amorphous Sb–Te–S (16 at.% Sb, 19 at.% Te and 65 at.% S); ML-r2SCAN with HSE06's shift (remark: a learned potential made the glass; this method failed a lab check); estimated Tauc gap 1.27 eV
amorphous ZnGeWGaOx (Zn:Ge:W:Ga = 44:26:23:7); ML-r2SCAN with HSE06's shift (remark: a learned potential made the glass; this method failed a lab check); estimated Tauc gap 4.16 eV
amorphous WNbOx (W:Nb = 85:15); ML-r2SCAN with HSE06's shift (remark: a learned potential made the glass; this method failed a lab check); estimated Tauc gap 3.93 eV
amorphous Ge–Si–Te (39 at.% Ge, 18 at.% Si and 43 at.% Te); ML-r2SCAN with HSE06's shift (remark: a learned potential made the glass; this method failed a lab check); estimated Tauc gap 0.58 eV
amorphous ZrTiLaOx (Zr:Ti:La = 66:21:13); ML-r2SCAN with HSE06's shift (remark: a learned potential made the glass; this method failed a lab check); estimated Tauc gap 4.50 eV
amorphous Ge17As19Se64; ML-r2SCAN with HSE06's shift (remark: a learned potential made the glass; this method failed a lab check); estimated Tauc gap 1.72 eV
amorphous Hf-Nb-O-N (cation ratio Hf:Nb = 86:14, N/(N+O) = 0.5); ML-r2SCAN with HSE06's shift (remark: a learned potential made the glass; this method failed a lab check); estimated Tauc gap 3.01 eV
amorphous Ca–Si–Te (85 at.% Ca, 5 at.% Si and 10 at.% Te); ML-r2SCAN with HSE06's shift (remark: a learned potential made the glass; this method failed a lab check); estimated Tauc gap 2.22 eV
amorphous TaGeNbBiOx (Ta:Ge:Nb:Bi = 52:26:11:11); ML-r2SCAN with HSE06's shift (remark: a learned potential made the glass; this method failed a lab check); estimated Tauc gap 4.52 eV
amorphous Ge–Te–Se (4 at.% Ge, 60 at.% Te and 36 at.% Se); ML-r2SCAN with HSE06's shift (remark: a learned potential made the glass; this method failed a lab check); estimated Tauc gap 0.65 eV
amorphous Nb96Si4 oxide; ML-r2SCAN with HSE06's shift (remark: a learned potential made the glass; this method failed a lab check); estimated Tauc gap 4.15 eV
amorphous Ir–Ge–Te–Se (16 at.% Ir, 29 at.% Ge, 23 at.% Te and 32 at.% Se); ML-r2SCAN with HSE06's shift (remark: a learned potential made the glass; this method failed a lab check); estimated Tauc gap 1.15 eV
amorphous La54Ge27Ta19 oxide; ML-r2SCAN with HSE06's shift (remark: a learned potential made the glass; this method failed a lab check); estimated Tauc gap 5.22 eV
amorphous Zr28Nb28Si26Ti18 oxide; ML-r2SCAN with HSE06's shift (remark: a learned potential made the glass; this method failed a lab check); estimated Tauc gap 4.38 eV
amorphous Si-B-O-N (cation ratio Si:B = 67:33, N/(N+O) = 0.06); ML-r2SCAN with HSE06's shift (remark: a learned potential made the glass; this method failed a lab check); estimated Tauc gap 6.93 eV
amorphous Zr51Ta40La9 oxide; ML-r2SCAN with HSE06's shift (remark: a learned potential made the glass; this method failed a lab check); estimated Tauc gap 4.88 eV
amorphous germanium titanium silicon oxide (Ti/(Ge+Ti+Si) = 0.33, Si/(Ge+Ti+Si) = 0.27); ML-r2SCAN with HSE06's shift (remark: a learned potential made the glass; this method failed a lab check); estimated Tauc gap 4.75 eV
amorphous In32Sb15Se53; ML-r2SCAN with HSE06's shift (remark: a learned potential made the glass; this method failed a lab check); estimated Tauc gap 0.96 eV
amorphous TiPAlNaOx (Ti:P:Al:Na = 52:24:13:11); ML-r2SCAN with HSE06's shift (remark: a learned potential made the glass; this method failed a lab check); estimated Tauc gap 4.28 eV
amorphous In–Al–Se (4 at.% In, 2 at.% Al and 94 at.% Se); ML-r2SCAN with HSE06's shift (remark: a learned potential made the glass; this method failed a lab check); estimated Tauc gap 1.36 eV
amorphous Ge-Sr-Ta-O-N (cation ratio Ge:Sr:Ta = 68:17:15, N/(N+O) = 0.59); ML-r2SCAN with HSE06's shift (remark: a learned potential made the glass; this method failed a lab check); estimated Tauc gap 3.26 eV
amorphous Y–Ge–Si–Se (15 at.% Y, 18 at.% Ge, 12 at.% Si and 55 at.% Se); ML-r2SCAN with HSE06's shift (remark: a learned potential made the glass; this method failed a lab check); estimated Tauc gap 1.88 eV
amorphous LaTaBiGaOx (La:Ta:Bi:Ga = 46:29:21:4); ML-r2SCAN with HSE06's shift (remark: a learned potential made the glass; this method failed a lab check); estimated Tauc gap 4.12 eV
amorphous SrHfAlOx (Sr:Hf:Al = 47:37:16); ML-r2SCAN with HSE06's shift (remark: a learned potential made the glass; this method failed a lab check); estimated Tauc gap 5.31 eV
amorphous NbZrTiOx (Nb:Zr:Ti = 86:11:3); ML-r2SCAN with HSE06's shift (remark: a learned potential made the glass; this method failed a lab check); estimated Tauc gap 4.16 eV
amorphous Ti41Hf30Ta16Sr13 oxide; ML-r2SCAN with HSE06's shift (remark: a learned potential made the glass; this method failed a lab check); estimated Tauc gap 4.34 eV
amorphous Si–S (41 at.% Si and 59 at.% S); ML-r2SCAN with HSE06's shift (remark: a learned potential made the glass; this method failed a lab check); estimated Tauc gap 2.92 eV
amorphous Zr–As–S (44 at.% Zr, 13 at.% As and 43 at.% S); ML-r2SCAN with HSE06's shift (remark: a learned potential made the glass; this method failed a lab check); estimated Tauc gap 2.48 eV
amorphous SiBPOx (Si:B:P = 58:31:11); ML-r2SCAN with HSE06's shift (remark: a learned potential made the glass; this method failed a lab check); estimated Tauc gap 8.05 eV
amorphous HfAlOx (Hf:Al = 63:37); ML-r2SCAN with HSE06's shift (remark: a learned potential made the glass; this method failed a lab check); estimated Tauc gap 5.65 eV
amorphous Si-Bi-Y-O-N (cation ratio Si:Bi:Y = 52:39:9, N/(N+O) = 0.15); ML-r2SCAN with HSE06's shift (remark: a learned potential made the glass; this method failed a lab check); estimated Tauc gap 3.69 eV
amorphous SiAlPOx (Si:Al:P = 53:32:15); ML-r2SCAN with HSE06's shift (remark: a learned potential made the glass; this method failed a lab check); estimated Tauc gap 6.93 eV